Output of a DFT surrogate for materials that may not exist.

When CaSnAs2 in I-42d is calculated with ML-r²SCAN, the static dielectric constant is 15.5. We ran ML-r²SCAN on orthorhombic Ca4Mg2Ti3V9As18 in Pmm2 and found that its ΔHf is -0.83 eV/atom.